{"compound": "hexagonal LiBC", "space_group": "P-6m2", "method": "ML-r²SCAN", "bulk modulus [GPa]": 160}
{"compound": "monoclinic MnY4S7", "space_group": "Cm", "method": "ML-r²SCAN", "CBM effective mass [m_0]": 0.58}